Machine-learning estimates, not calculations

surrogate DFT-HSE06 predicts that an iron–nitrogen defect pair (Fe_W–N_Se) in 2H-WSe2 (space group P6_3/mmc, #194) (remark: shallow levels aren't counted) has a transition level above valence band (0/-1) of 0.4 eV.
surrogate DFT-HSE06 predicts that a fluorine–tin defect pair (F_O–Sn_Ge) in rutile GeO2 (space group P4_2/mnm, #136) has a binding energy (positive if they attract) (F_O(+1) + Sn_Ge(0) → F_O–Sn_Ge(+1)) of -0.04 eV.
ML-DFT-r2SCAN predicts that Sn migration by the interstitial mechanism in ZrSiO4 (space group I41/amd) (zircon-type, charge 0) has a migration barrier of 0.36 eV.
ML-DFT-HSE06 gives a sodium–oxygen defect pair (Na_Si–O_i) in 4H-SiC a binding energy (positive if they attract) (Na_Si(0) + O_i(+1) → Na_Si–O_i(+1)) of 2.08 eV.
ML-estimated DFT-HSE06 predicts that Hf on O's site next to N on O's site in HfZrO4 (space group Pc) (an ordered alloy) has a binding energy (positive if they attract) (Fermi level at mid-gap) of 1.85 eV.
ML-estimated DFT-HSE06 predicts that a magnesium–carbon defect pair (Mg_Ga–C_i) in GaN (remark: shallow levels aren't counted) has a transition level above valence band (+1/0) of 1.69 eV.
surrogate DFT-r2SCAN gives Re_i migration in wurtzite BeO (+2 charge state) a migration barrier of 2.16 eV.
ML-predicted DFT-HSE06 gives an yttrium–sulfur defect pair (Y_Mo–S_i) in 2H-MoS2 (space group P6_3/mmc, #194) a binding energy (positive if they attract) (Y_Mo(-1) + S_i(+2) → Y_Mo–S_i(+1)) of 1.76 eV.
estimated DFT-HSE06 gives an arsenic–iron defect pair (As_O–Fe_Si) in tetragonal HfSiO4 (space group I4_1/amd, #141) (remark: shallow levels aren't counted) a transition level above valence band (-2/-3) of 5.31 eV.
estimated DFT-HSE06 predicts that a selenium–oxygen defect pair (Se_O–O_i) in m-HfO2 has a binding energy (positive if they attract) (between neutral defects) of 1.67 eV.
surrogate DFT-HSE06 predicts that a strontium–lithium defect pair (Sr_Al–Li_i) in theta-Al2O3 has a binding energy (positive if they attract) (Sr_Al(-1) + Li_i(+1) → Sr_Al–Li_i(0)) of 0.79 eV.
ML-predicted DFT-HSE06 predicts that a lanthanum–vacancy defect pair (La_Si–V_N) in sinoite (Si2N2O) (remark: shallow levels aren't counted) has a transition level above valence band (+2/0) of 1.32 eV.
ML-DFT-HSE06 gives a nitrogen–tungsten defect pair (N_O–W_Ga) in monoclinic InGaZnO4 (space group P2/m, #10) (compositionally ordered alloy) (remark: shallow levels aren't counted) a transition level below conduction band (+2/+1) of 0.61 eV.
ML-estimated DFT-HSE06 gives Zr migration by the interstitial mechanism in SnO2 (space group P42/mnm) (rutile, charge +3) a migration barrier of 1.2 eV.
ML-DFT-HSE06 predicts that a fluorine–lithium defect pair (F_O–Li_i) in low quartz (SiO2) (remark: shallow levels aren't counted) has a transition level above valence band (+2/0) of 3.75 eV.
surrogate DFT-r2SCAN predicts that Au_i migration in InP (+1 charge state) has a migration barrier of 0.65 eV.
surrogate DFT-HSE06 gives a tin–titanium defect pair (Sn_Al–Ti_Al) in AlN a binding energy (positive if they attract) (Sn_Al(-1) + Ti_Al(-1) → Sn_Al–Ti_Al(-2)) of 0.23 eV.
ML-predicted DFT-r2SCAN predicts that O_i migration in ordered zincblende SiGe (-2 charge state) has a migration barrier of 1.74 eV.
ML-estimated DFT-HSE06 predicts that Cl on O's site next to interstitial C in cubic Y2O3 (space group Ia-3) has a binding energy (positive if they attract) (Cl_O(+1) + C_i(+1) → Cl_O–C_i(+2)) of -0.17 eV.
estimated DFT-HSE06 predicts that Nb on B's site next to Ti on B's site in BN (space group F-43m) (remark: shallow levels aren't counted) has a transition level above valence band (-1/-2) of 5.65 eV.
surrogate DFT-HSE06 predicts that diffusion of the F_As-V_As complex in AlAs (+1 charge state) has a migration barrier of 2.61 eV.
ML-estimated DFT-HSE06 gives a bismuth–chlorine defect pair (Bi_Si–Cl_i) in Si (remark: shallow levels aren't counted) a transition level above valence band (+2/0) of 0.61 eV.
ML-estimated DFT-HSE06 gives a nitrogen–beryllium defect pair (N_C–Be_i) in cubic C (space group Fd-3m, #227) (remark: shallow levels aren't counted) a transition level above valence band (+1/0) of 3.12 eV.
estimated DFT-r2SCAN gives As_i migration in ZnO (-1 charge state) a migration barrier of 0.99 eV.
surrogate DFT-r2SCAN predicts that Br migration by the interstitial mechanism in CdTe (space group F-43m) (zinc-blende, charge +1) has a migration barrier of 0.6 eV.
ML-predicted DFT-r2SCAN gives Au migration by the interstitial mechanism in LaAlO3 (space group R-3c) (rhombohedral, charge +1) a migration barrier of 1.15 eV.
estimated DFT-HSE06 predicts that a vacancy of In next to interstitial O in CuAu-I ordered InGaAs2 (space group P-4m2) (an ordered alloy) (remark: shallow levels aren't counted) has a transition level above valence band (0/-1) of 0.16 eV.
ML-predicted DFT-HSE06 gives an aluminum–calcium defect pair (Al_In–Ca_In) in bixbyite In2O3 a binding energy (positive if they attract) (Al_In(0) + Ca_In(-1) → Al_In–Ca_In(-1)) of 0.06 eV.
ML-DFT-HSE06 predicts that Ge on Zn's site next to Mg on Zn's site in zinc-blende ZnSe (space group F-43m) has a binding energy (positive if they attract) (Ge_Zn(0) + Mg_Zn(0) → Ge_Zn–Mg_Zn(0)) of 0.16 eV.
ML-DFT-HSE06 gives a germanium–nitrogen defect pair (Ge_Ga–N_i) in GaP a binding energy (positive if they attract) (between neutral defects) of 1.88 eV.
surrogate DFT-HSE06 gives P on O's site next to interstitial Ni in rutile TiO2 (space group P42/mnm) (remark: shallow levels aren't counted) a transition level below conduction band (+8/+7) of 2.58 eV.
ML-DFT-r2SCAN predicts that Y_i migration in tetragonal SnO (+3 charge state) has a migration barrier of 1.07 eV.